{"formula": "PtRaTeO6", "sg": "P312, #149", "xc": "ML-HSE06", "sub-bandgap reflectance": 0.104}
{"formula": "langasite-type Ba3Zn3TeO14P2", "xc": "ML-HSE06", "sub-bandgap reflectance": 0.072}
{"formula": "MnY2Sb2P6O24", "sg": "R-3, #148", "xc": "ML-r2SCAN+U and HSE06", "sub-bandgap reflectance": 0.0591}
{"formula": "WAg2O2F4", "sg": "Pbcn, #60", "xc": "ML-HSE06", "sub-bandgap reflectance": 0.076}
{"formula": "Cr3InMg2S8", "sg": "P1, #1", "xc": "ML-r2SCAN and HSE06", "sub-bandgap reflectance": 0.186}
{"formula": "Bi2Y6Rb9Cs3Cl36", "sg": "P-1, #2", "xc": "ML-HSE06", "sub-bandgap reflectance": 0.0610}
{"formula": "Cs4Zn3F10", "sg": "Cmce", "xc": "ML-r²SCAN", "sub-bandgap reflectance": 0.0435}
{"formula": "MgBe2BaTe4", "sg": "Cmcm, #63", "xc": "ML-HSE06", "sub-bandgap reflectance": 0.192}
{"formula": "MgB2C2", "sg": "Cmce, #64", "xc": "ML-r²SCAN", "sub-bandgap reflectance": 0.244}
{"formula": "IrPtSrO6", "sg": "P312, #149", "xc": "ML-HSE06", "sub-bandgap reflectance": 0.198}
{"formula": "SbAsSe2S2", "sg": "C2, #5", "xc": "ML-HSE06", "sub-bandgap reflectance": 0.249}
{"formula": "ZnYNO", "sg": "P4/nmm, #129", "xc": "ML-r²SCAN", "sub-bandgap reflectance": 0.171}
{"formula": "Ba2SiOSe3", "sg": "Immm, #71", "xc": "ML-HSE06", "sub-bandgap reflectance": 0.148}
{"formula": "WTa12O33", "sg": "C2, #5", "xc": "ML-HSE06", "sub-bandgap reflectance": 0.120}
{"formula": "C9H13N3O5", "sg": "P21", "xc": "ML-HSE06", "sub-bandgap reflectance": 0.0525}
{"formula": "Sr2O2H3", "sg": "Cc, #9", "xc": "ML-HSE06", "sub-bandgap reflectance": 0.072}
{"formula": "AlAsO3 (aluminum arsenite)", "sg": "R-3, #148", "xc": "ML-HSE06", "sub-bandgap reflectance": 0.081}
{"formula": "LaWN3", "sg": "R3c", "xc": "ML-HSE06", "sub-bandgap reflectance": 0.275}
{"formula": "TaNbSeBr4Cl2O", "sg": "C2/m", "xc": "ML-HSE06", "sub-bandgap reflectance": 0.132}
{"formula": "Ga8SbP7", "sg": "F-43m, #216", "xc": "ML-r²SCAN", "sub-bandgap reflectance": 0.274}
{"formula": "NiCaF6", "sg": "P-1, #2", "xc": "ML-HSE06", "sub-bandgap reflectance": 0.0554}
{"formula": "Sr2Ge3O8", "sg": "P-1, #2", "xc": "ML-r²SCAN", "sub-bandgap reflectance": 0.072}
{"formula": "MgP2", "sg": "Pna21", "xc": "ML-r²SCAN", "sub-bandgap reflectance": 0.200}
{"formula": "MoAlYO6", "sg": "P312, #149", "xc": "ML-HSE06", "sub-bandgap reflectance": 0.124}
{"formula": "Ta2Ra2O7", "sg": "Cmc21, #36", "xc": "ML-HSE06", "sub-bandgap reflectance": 0.113}
{"formula": "MgGa2C2", "sg": "Pnnm", "xc": "ML-r²SCAN", "sub-bandgap reflectance": 0.233}
{"formula": "Mg2O3", "sg": "Fdd2", "xc": "ML-HSE06", "sub-bandgap reflectance": 0.0626}
{"formula": "Bi4MnSe7", "sg": "C2/m", "xc": "ML-r2SCAN and PBEsol+U", "sub-bandgap reflectance": 0.392}
{"formula": "AuAs2F12", "sg": "Ima2, #46", "xc": "ML-r2SCAN+rVV10 and HSE06", "sub-bandgap reflectance": 0.0386}
{"formula": "HfMn2S6", "sg": "C2/m, #12", "xc": "ML-r2SCAN+rVV10 and HSE06", "sub-bandgap reflectance": 0.285}
{"formula": "Na2TeBr6", "sg": "Fm-3m, #225", "xc": "ML-r2SCAN and r2SCAN+rVV10", "sub-bandgap reflectance": 0.119}
{"formula": "Sn3GeS4", "sg": "R3, #146", "xc": "ML-HSE06", "sub-bandgap reflectance": 0.264}